Learned estimates of DFT results for materials that may not exist (not calculations)

| Compound | Symmetry | Case | Theory | Remark | (+/0) donor level above the valence band [eV] |
|---|---|---|---|---|---|
| Bi2Si3O9 | P63/m | Sn on Bi's site | ML-r2SCAN with HSE06 band edges | further charges may be stable | 1.90 |
| Rb2Cs4S3 | C2/m | interstitial Rb | ML-r2SCAN with HSE06 band edges | further charges may be stable | 2.75 |
| TiSn3O8 | Immm | V on Ti's site | ML-HSE06 | further charges may be stable | 1.28 |
| CuY$_{3}$O$_{6}$ | P-1 | H interstitial | ML-HSE06 | further charges may be stable | 1.08 |
| BaZnBO$_{3}$F | P-6 | Se replacing O | ML-HSE06 | further charges may be stable | 1.18 |
| Ta$_{2}$Mg$_{3}$O$_{8}$ | R-3m | antisite Ta on the Mg sublattice | ML-r2SCAN with HSE06 band edges | further charges may be stable | 5.09 |
| Na$_{2}$RbBO$_{3}$ | Pmmn | N replacing O | ML-r2SCAN with HSE06 band edges | further charges may be stable | 0.01 |
| Ga$_{4}$NaRb$_{3}$H$_{16}$ | Pnma | H vacancy | ML-HSE06 | further charges may be stable | 3.66 |
| Sr$_{3}$P$_{14}$ | P2$_{1}$/c | Se replacing P | ML-DD-RSH-CAM | further charges may be stable | 1.77 |
| ordered Mg$_{0.5}$Cd$_{0.5}$O | Cm | Au replacing Cd | ML-r2SCAN with HSE06 band edges | further charges may be stable | 1.14 |
| InN | Fm-3m | N on In's site | ML-DD-RSH-CAM | further charges may be stable | 0.84 |
| ZrF$_{4}$ | P2$_{1}$/c | Nb replacing Zr | ML-r2SCAN with HSE06 band edges | further charges may be stable | 5.13 |
| WTe$_{2}$ | P6$_{3}$/mmc | H interstitial | ML-r2SCAN+rVV10 with HSE06 band edges | further charges may be stable | 0.98 |
| PbGe$_{7}$O$_{16}$ | P1 | O vacancy | ML-r2SCAN with HSE06 band edges | further charges may be stable | 1.88 |
| YPr$_{2}$Na$_{3}$O$_{6}$ | Fddd | N replacing O | ML-HSE06 | further charges may be stable; 4f levels left out | 1.32 |
| Bi$_{3}$LaO$_{6}$ | P1 | F replacing O | ML-HSE06 | further charges may be stable | 2.86 |
| SnCdP$_{2}$ | I-42d | P vacancy | ML-DD-RSH-CAM | further charges may be stable | 0.62 |
| AgNa$_{3}$O$_{2}$ | Ibam | Eu replacing Na | ML-r2SCAN with HSE06 band edges | further charges may be stable | 2.11 |
| P | Cmce | interstitial In | ML-HSE06 | further charges may be stable | 0.33 |
| AlScO$_{3}$ | R-3c | O vacancy | ML-r2SCAN with HSE06 band edges | further charges may be stable | 3.99 |
| LaRaP$_{2}$ | P-62m | S replacing P | ML-HSE06 | further charges may be stable | 0.73 |
| W$_{3}$TeSe$_{5}$ | Cmc2$_{1}$ | Tm replacing W | ML-HSE06 | further charges may be stable; 4f levels left out | 0.06 |
| VScO$_{4}$ | I4$_{1}$/a | Mo replacing vanadium | ML-r2SCAN with HSE06 band edges | further charges may be stable | 3.24 |
| α-AlLi$_{5}$O$_{4}$ | - | N replacing O | ML-r2SCAN with HSE06 band edges | further charges may be stable | 1.49 |
| GaZn$_{2}$AsS$_{2}$ | Cmc2$_{1}$ | H interstitial | ML-DD-RSH-CAM | further charges may be stable | 1.86 |
| Cd2OSe | I-42d | Cd vacancy | ML-HSE06 | further charges may be stable | 0.54 |
| ZnCd$_{2}$S$_{3}$ | Imm2 | Ti replacing Cd | ML-r2SCAN+rVV10 with HSE06 band edges | further charges may be stable | 2.02 |
| Sn$_{2}$Tl$_{7}$ScSe$_{8}$ | P-1 | Tl self-interstitial | ML-DD-RSH-CAM | further charges may be stable | 1.14 |
| ZrS2 | P-3m1 | Ta on Zr's site | ML-r2SCAN+rVV10 with HSE06 band edges | further charges may be stable | 1.40 |
| C$_{12}$H$_{8}$Cl$_{3}$NO$_{2}$S | P-1 | F replacing O | ML-DD-RSH-CAM | further charges may be stable | 1.80 |
| CdTe | P6$_{4}$22 | F replacing Te | ML-HSE06 | further charges may be stable | 0.93 |
| BPO$_{4}$ | I-4 | F replacing O | ML-HSE06 | further charges may be stable | 5.38 |